Crystal; Theory; Remark; Hole barrier from the first layer into the second [eV]
β-YGaO3/β-Ga2O3 interface (substrate: β-Al0.75In0.25GaO3(010)); an ML model of a dielectric-dependent hybrid + spin-orbit coupling; this method failed a lab check; 0.1
PbZrxSn1−xO3 (x = 0.25)/LaLuxY1−xO3 (x = 0.75) interface (substrate: KTa0.75Nb0.25O3(001)); an ML model of a dielectric-dependent hybrid + spin-orbit coupling; this method failed a lab check; 0.0
β-Al0.75In0.5Ga0.75O3/β-Al0.75Ga1.25O3 on β-Al1.25Ga0.75O3(010); an ML model of a dielectric-dependent hybrid + spin-orbit coupling; this method failed a lab check; 0.1
SrSn0.25Ti0.75O3/LaAl0.25Sc0.75O3 on K0.5Ag0.5NbO3(001); an ML model of a dielectric-dependent hybrid + spin-orbit coupling; this method failed a lab check; 0.0
AgNbO3/Ba0.5Sr0.5Hf0.75Ti0.25O3 interface (substrate: SrSnO3(001)); an ML model of a dielectric-dependent hybrid + spin-orbit coupling; this method failed a lab check; 1.0
SrHfxTi1−xO3 (x = 0.5)/LaGaxSc1−xO3 (x = 0.75) interface (substrate: LaGaO3(001)); an ML model of a dielectric-dependent hybrid + spin-orbit coupling; this method failed a lab check; -0.1
La0.5Y0.5Al0.5In0.5O3/PbTiO3 interface (substrate: YLuO3(001)); an ML model of a dielectric-dependent hybrid + spin-orbit coupling; this method failed a lab check; -1.3
Ba0.5Ca0.5SnO3/Ba0.5Pb0.5Hf0.75Sn0.25O3 on YInO3(001); an ML model of a dielectric-dependent hybrid + spin-orbit coupling; this method failed a lab check; -1.1
β-AlInxGa1−xO3 (x = 0.25)/β-Al0.25In0.25Ga1.5O3 interface (substrate: β-Al0.5Ga1.5O3(001)); an ML model of a dielectric-dependent hybrid + spin-orbit coupling; this method failed a lab check; -0.2
AgNbO3/Ba0.5Pb0.5Hf0.75Sn0.25O3 interface (substrate: PbZr0.25Sn0.75O3(001)); an ML model of a dielectric-dependent hybrid + spin-orbit coupling; this method failed a lab check; 0.4
Ba0.5Sr0.5Sn0.25Ge0.75O3/SrSnO3 interface (substrate: AgTa0.25Nb0.75O3(001)); an ML model of a dielectric-dependent hybrid + spin-orbit coupling; this method failed a lab check; 0.8
SrZrxHf1−xO3 (x = 0.5)/BaZrO3 interface (substrate: SrZr0.75Ti0.25O3(001)); an ML model of a dielectric-dependent hybrid + spin-orbit coupling; this method failed a lab check; -0.1
LaxBi1−xScO3 (x = 0.5)/CaHfO3 interface (substrate: PbSnO3(001)); an ML model of a dielectric-dependent hybrid + spin-orbit coupling; this method failed a lab check; 1.1
β-Al0.75In0.5Ga0.75O3/β-Ga2O3 interface (substrate: β-Al0.5Ga1.5O3(010)); an ML model of a dielectric-dependent hybrid + spin-orbit coupling; this method failed a lab check; 0.1
β-In0.25Ga1.75O3/β-Al1.5Ga0.5O3 on β-Al0.5Ga1.5O3(−201); an ML model of a dielectric-dependent hybrid + spin-orbit coupling; this method failed a lab check; 0.6
NaxAg1−xTaO3 (x = 0.5)/KTaxNb1−xO3 (x = 0.25) interface (substrate: BaTiO3(001)); an ML model of a dielectric-dependent hybrid + spin-orbit coupling; this method failed a lab check; 0.3